Estimates, from a fitted model

Columns: ML-estimated energy gap [electronvolts]; ML-estimated ΔH_f [eV/atom]; ML-estimated melting temperature [K]; ML-estimated average atomic volume [Å³/atom]
Gd$_{3}$W$_{0.9}$Te$_{0.1}$O$_{6}$Cl$_{3}$ (P6$_{3}$/m, #176) | 3.64 -3.04 1656 15.01
gallium rubidium selenide Ga$_{0.94}$Rb$_{0.06}$Se | 2.11 -0.89 1206 25.2
calcium lanthanum tin selenide Ca$_{3}$La$_{6}$Sn$_{2}$Se$_{14}$ | 1.80 -1.96 1622 26.3
NaBi(SeS$_{4}$)$_{2}$ | 1.65 -0.26 620 25.1
RuSn0.1Ge0.9 | 0.22 -0.33 1688 14.50
Cs$_{2}$Na$_{10}$Dy$_{3}$LuCl$_{24}$ | 6.42 -2.36 938 27.1
In0.61Ga0.39P (F-43m) | 1.81 -0.41 1320 23.3
Sr$_{0.4}$Mg$_{0.6}$Zn$_{4}$Se$_{4}$S | 2.79 -1.07 1525 23.1
cesium potassium telluride Cs$_{1.94}$K$_{0.06}$Te (Pnma, #62) | 3.28 -1.25 938 50.7
AsP$_{0.96}$In$_{0.04}$Pt | 0.49 -0.66 1584 16.72
lutetium nickel oxide Lu$_{1.96}$Ni$_{0.04}$O$_{3}$ | 5.31 -3.86 2658 13.95
indium gallium arsenide In$_{0.28}$Ga$_{0.72}$As | 1.06 -0.37 1292 23.9
Ca$_{3}$GeTe$_{7}$ | 0.76 -0.97 1134 31.2
Lu0.55Pr0.45VO4 | 3.44 -3.13 1971 13.76
Zr$_{6}$BI$_{11.95}$Cl$_{0.05}$ | 0.88 -1.10 1178 32.2
Ir$_{0.91}$Se$_{1.88}$O$_{0.12}$ (Pa$\bar{3}$, #205) | 0.71 -0.39 1503 18.57
gadolinium europium oxide Gd$_{1.97}$Eu$_{0.03}$O$_{3}$ | 5.47 -3.79 2509 15.75
Ge0.9Sn0.1S2 | 3.22 -0.45 1031 24.8
Ge$_{0.02}$Zr$_{0.98}$TiSe$_{4}$ | 0.32 -1.33 1403 23.1
LiFeC4N4 | 4.62 0.07 721 15.68
CsRb5Te3 | 3.07 -1.21 984 49.5
LuMoS4Cl | 1.86 -1.26 1199 24.6
CsSb$_{0.25}$Ge$_{0.75}$ | 1.16 -0.37 834 40.7
Pb$_{1.5}$Ba$_{0.5}$As$_{3}$F (C2/c, #15) | 0.59 -0.84 1030 24.2